Rough figures, taken from calculations and perturbed at random

Q: What does approximate HSE06 give for a C atom occupying a Si site next to a Na_i interstitial in diamond cubic Si (remark: the host may rearrange around C_Si–Na_i(0))?
A: The binding energy, neutral complex from neutral partners is -0.16 eV.

Q: What does approximate HSE06 give for a single Sc atom replacing Hf paired with Sr occupying one Hf site at nearest-neighbour distance in HfZrO4 (Pc) (an ordered alloy)?
A: The thermodynamic 0/-1 level above the valence band is 0.43 eV.

Q: What does approximate HSE06 give for the La-on-Al substitution immediately neighbouring an extra Cu atom between lattice sites in sapphire (Al2O3) (remark: La_Al–Cu_i(+2) is lower with its parts further apart)?
A: The transition level above valence band (+2/+1) is 2.87 eV.

Task: estimate the approximate HSE06 result for hafnium replacing an aluminum atom beside carbon on the nitrogen site in wurtzite AlN (P63mc).
Answer: energy of the +3/+1 transition above the valence band top 0.18 eV

Task: estimate the approximate HSE06 result for La on Hf's site next to Lu on Hf's site in monoclinic HfO2 (P21/c) (remark: the host may rearrange around La_Hf–Lu_Hf(+2); the host may rearrange around La_Hf(+1)).
Answer: binding energy associated with La_Hf(+1) + Lu_Hf(+1) → La_Hf–Lu_Hf(+2) 1.46 eV

Q: What does approximate HSE06 give for a nearest-neighbor pair of an extra, interstitial H atom and N substituting for As in zinc-blende GaAs (remark: the host may rearrange around N_As–H_i(-1))?
A: The reaction energy gain for N_As(0) + H_i(-1) → N_As–H_i(-1) is 0.92 eV.

Task: estimate the approximate HSE06 result for the F-on-N substitution paired with the Zn-on-Ga substitution at nearest-neighbour distance in wurtzite GaN (P63mc).
Answer: binding energy with the Fermi level at the valence band's top 1.41 eV

Q: What does approximate HSE06 give for a complex of the Si-on-N substitution and the Si_N substitutional defect at nearest-neighbour separation in β-Si3N4?
A: The association energy for Si_N(-1) + Si_N(-1) → Si_N–Si_N(-2) is -0.16 eV.

Q: What does approximate HSE06 give for substitutional arsenic on the silicon sublattice paired with substitutional antimony on the silicon sublattice in zinc-blende SiGe (an ordered alloy)?
A: The Fermi-level-dependent binding energy at mid-gap is -0.6 eV.

Q: What does approximate HSE06 give for the 1NN complex of Ti on the In sublattice with Hf occupying one In site in cubic In2O3?
A: The binding energy at E_F = the conduction band's bottom is -0.39 eV.

Task: estimate the approximate HSE06 result for the nearest-neighbour pair of one Mg atom in place of a host Si atom and one Mg atom in place of a host Si atom in α-quartz SiO2 (remark: Mg_Si–Mg_Si(-3) may not be converged; Mg_Si–Mg_Si can rearrange into a lower defect).
Answer: transition level above valence band (-2/-3) 4.78 eV

Task: estimate the approximate HSE06 result for N substituting for Se paired with a V_W vacancy in bulk 2H-WSe2 (remark: N_Se–v_W(0) is lower with its parts further apart).
Answer: E(0/-1) − E_VBM -0.42 eV

Q: What does approximate HSE06 give for B on Si's site next to a vacancy of Si in 4H-SiC (remark: B_Si–v_Si can rearrange into a lower defect)?
A: The transition level above valence band (-2/-3) is 2.71 eV.

Q: What does approximate HSE06 give for B on the C site paired with O at a C site in diamond (C)?
A: The transition level for +1/0 relative to the VBM is 1.58 eV.

Q: What does approximate HSE06 give for the nearest-neighbour pair of Zn occupying one Ga site and a single N atom replacing O in beta-Ga2O3?
A: The Fermi-level-dependent binding energy at mid-gap is 0.11 eV.

Q: What does approximate HSE06 give for the Be_Ga substitutional defect in the first coordination shell of Te occupying one Sb site in zinc-blende GaSb?
A: The binding energy (attraction positive) for Be_Ga(-1) + Te_Sb(+1) → Be_Ga–Te_Sb(0) is 0.49 eV.

Task: estimate the approximate HSE06 result for one C atom in place of a host B atom and C substituting for B side by side in c-BN.
Answer: +2/+1 level below the conduction band minimum 1.39 eV

Q: What does approximate HSE06 give for Ti on Hf's site next to Y on Hf's site in hafnon (HfSiO4)?
A: The neutral complex dissociation energy is 0.24 eV.

Q: What does approximate HSE06 give for the nearest-neighbour configuration of Cl substituting for O and Sr substituting for Zr in monoclinic ZrO2 (remark: the host may rearrange around Cl_O(+3); the host may rearrange around Sr_Zr(0))?
A: The binding energy of the pair in charge state +3 is 1.07 eV.

Q: What does approximate HSE06 give for the Ca_Y-H_i complex in cubic Y2O3 (Ia-3)?
A: The binding energy for E_F pinned at the conduction band's bottom is -0.5 eV.

Q: What does approximate r2SCAN give for vacancy-mediated N_O (V_O partner) with charge +1 in TiO2 (anatase) (remark: The lowest form's or the saddle's largest moves, in the smaller cell and then in HSE06, add up to over 0.8 Å, so HSE06's value is less sure)?
A: The migration barrier (along [0 1 0]) is 1.58 eV.

Q: What does approximate HSE06 give for N substituting for O in rhombohedral LaAlO3?
A: The (+4/+3) level measured from the valence band maximum is 0.12 eV.

Task: estimate the approximate HSE06 result for the H_i-O_i complex in hexagonal La2O3.
Answer: ε(+2/+1) above the valence band maximum 0.59 eV

Task: estimate the approximate HSE06 result for the first-neighbour pair formed by Al substituting for Si and F substituting for O in Si2N2O (Cmc21).
Answer: complex binding energy with E_F at the valence band's top 0.81 eV

Task: estimate the approximate r2SCAN result for Br in interstitial configuration in the +1 charge state in In0.5Ga0.5As, with In and Ga in alternate (001) planes (the real alloy is mostly random).
Answer: hopping barrier for long-range diffusion (within the (0 0 1) plane) 1.17 eV

Task: estimate the approximate HSE06 result for the Te_As-H_i pair in zinc-blende AlAs.
Answer: neutral binding energy 2.58 eV

Task: estimate the approximate HSE06 result for a complex of the Cl_S substitutional defect and the H_i defect at nearest-neighbour separation in zinc-blende ZnS (F-43m) (remark: Cl_S–H_i(+2) is lower with its parts further apart).
Answer: pair binding energy for a Fermi level at the valence band's top -0.74 eV